Surrogate-model predictions

Within ML-estimated HSE06, C in place of one Ga atom paired with a Ga interstitial in wurtzite GaN (remark: shallow levels aren't counted) is found to have a +4/+2 thermodynamic level (from VBM) of 0.95 eV.
The interstitial B atom [-1] in GeO2 (α-quartz) was studied in ML-estimated r2SCAN, where its energy barrier for diffusion (excluding formation) equals 2.21 eV.
Within surrogate HSE06, Se on interstitial sites in the +2 charge state in SiGe (ordered zinc-blende) is found to have a diffusion barrier of 1.53 eV.
The Pd interstitial [+2] in Si3N4 (P63/m) (β-phase) was studied in ML-predicted HSE06, where its migration barrier equals 0.35 eV.
W substituting for Hf beside a W atom occupying a Hf site in monoclinic HfO2 was studied in ML-estimated HSE06, where its binding energy of the pair in charge state 0 equals 0.17 eV.
Within ML-predicted HSE06, the Li_Si-Fe_i pair in ZrSiO4 (I41/amd) is found to have a binding energy (positive if they attract) (Li_Si(-3) + Fe_i(0) → Li_Si–Fe_i(-3)) of 0.61 eV.
Within surrogate HSE06, the Co_i defect in the first coordination shell of the C-on-O substitution in hafnon, HfSiO4 is found to have a Fermi-level-dependent binding energy at the valence band's top of -3.46 eV.
The 1NN complex of substitutional Cd on the Si site with one Ge atom in place of a host Si atom in quartz (SiO2) (P3221) was studied in ML-HSE06, where its binding energy (Fermi level at the conduction band's bottom) equals -0.57 eV.
Within ML-predicted r2SCAN, Cu migration by the vacancy mechanism in BAs (F-43m) (zinc-blende, on B's site, paired with a vacancy of B, charge +1) is found to have a diffusion barrier of 3.02 eV.
Within surrogate HSE06, an interstitial C atom directly beside Cu at an interstitial site in CuAu-I ordered InGaAs2 (an ordered alloy) is found to have a binding energy with pair and constituents neutral of 0.51 eV.
Within surrogate HSE06, the Be_i-Ni_i complex in monoclinic ZrO2 (remark: shallow levels aren't counted) is found to have a thermodynamic +4/+3 level above the valence band of 1.91 eV.
Interstitial He atoms in Au (fcc) was studied in ML-estimated r2SCAN, where its migration barrier equals 0.28 eV.
Scandium replacing a titanium atom paired with tungsten in place of one titanium atom in anatase TiO2 (I41/amd) was studied in ML-HSE06 (remark: shallow levels aren't counted), where its thermodynamic +2/+1 level above the valence band equals 0.64 eV.
The first-neighbour pair formed by C occupying one O site and Na at an interstitial site in HfZrO4 (Pc) (an ordered alloy) was studied in ML-HSE06, where its binding energy with the Fermi level at the conduction band's bottom equals 0.16 eV.
Within estimated HSE06, W in interstitial configuration, q = 0 in InP (zinc-blende) is found to have a migration enthalpy of 1.2 eV.
Within ML-predicted HSE06, Zr in interstitial configuration [+4] in YOF (rhombohedral) is found to have a kinetic barrier to long-range diffusion of 2.3 eV.